Formula; Space group; System; Theory; Result
MgHgHf2P4; I-42m; (211) surface; ML-r2SCAN+rVV10; surface energy 0.97 J/m²
Re3V21Sc14Zr2; Fmmm, #69; -; ML-r²SCAN; formation energy 0.00 eV per atom